## Ti12Si17As7 [Amm2, #38]
ML-DFT-r2SCAN results
formation energy: -0.6 eV/atom

## In4GaAs5 [Imm2, #44], (100) surface plane
ML-r2SCAN+rVV10 results
surface energy: 0.7 J/m2